Learned estimates of DFT results for known or invented materials

* interface of β-(Al0.625Ga0.375)2O3 with β-Al0.25In0.25Ga1.5O3 on a (010) β-Al0.75Ga1.25O3 substrate: an ML model of a dielectric-dependent hybrid+SOC (remark: this method failed a lab check) hole barrier from the first layer into the second -0.11 eV
* BaZnTaN3 in Cc, no. 9: ML-DFT-HSE06 (remark: without LO-TO splitting) highest zone-center phonon frequency 907 cm⁻¹
* YbAlSi8Ge3 in P-3m1: ML-DFT-r2SCAN plasma frequency 1.39 eV
* Rh (100)/GeS monolayer: ML-r2SCAN+rVV10 unrelaxed work of separation 3.80 J/m²
* SnIn in I41/a, (001) surface: ML-DFT-r2SCAN work function 4.17 eV
* PdAu6Cu2 in Im-3, no. 204: ML-DFT-r2SCAN shear modulus 28.5 GPa
* La3YSe6 in R-3, no. 148: ML-DFT-r2SCAN mean lattice thermal conductivity with one isotope of each element at 300 K by the Boltzmann equation in r2SCAN 2.22 W/(m K)
* Mg2Pd3Cu in P-3m1, no. 164: ML-DFT-r2SCAN plasma frequency 5.88 eV
* MgO (100) on AlP (110): ML-r2SCAN+rVV10 (remark: this method failed a lab check) work of separation 0.58 J/m²
* Sb (0001)/WSe2 monolayer: ML-r2SCAN+rVV10 with HSE06 band edges (remark: this method failed a lab check) electron barrier 0.60 eV
* KBe4P3 (10-17) surface in R-3m, no. 166: ML-DFT-r2SCAN ionization potential 3.61 eV
* ZrTaSb (01-11) surface in P3m1, no. 156: ML-RPBE adsorption energy of O by RPBE -2.45 eV